# Output of a DFT surrogate (not simulated directly)

Calculations on glassy silicon aluminum oxynitride (Al/(Si+Al) = 0.42, N/(N+O) = 0.27) with ML-r2SCAN+rVV10 (remark: a learned potential made the glass) yield a Young's modulus (Y) of 140 GPa.